Crystal; Space group; Functional; Plasma energy [eV]
trigonal Al2Ni3Si; P-3m1; ML-r²SCAN; 6.29
TiFe5Al4; P4/mmm; ML-r²SCAN; 2.59
orthorhombic CrLaSi3; Cmmm; ML-r²SCAN; 1.82
trigonal SnTi4Se8; P-3m1; ML-r2SCAN+rVV10; 1.98
CaMgIrSn; Cmc21; ML-r²SCAN; 3.91
Al3B; R-3m; ML-r²SCAN; 8.06
La3AgC; P-1; ML-r²SCAN; 2.02
ScHf5Rh6; Cmmm; ML-r²SCAN; 5.58
tetragonal SnPd9Ti2; P4/mmm; ML-r²SCAN; 2.18
cubic Ir7Ni; Fm-3m; ML-r²SCAN; 7.81
monoclinic Pd4Ni5Fe2; C2/m; ML-r²SCAN; 5.16
V24Ga6NiAsAu2; Pmmm; ML-r²SCAN; 1.68
rhombohedral Ga2Zr5C3; R-3m; ML-r²SCAN; 3.70
tetragonal Cu2RhSc; I-4m2; ML-r²SCAN; 4.45
orthorhombic BeIrFe2; Pmna; ML-r²SCAN; 4.16
tetragonal BiU6Zr2Se5; P4; ML-r²SCAN; 1.67